ML-r2SCAN+rVV10 predicts that copper tantalum telluride [P4₂/n, no. 86] has a splitting between the top valence band and the next same-spin band of 0.015 eV.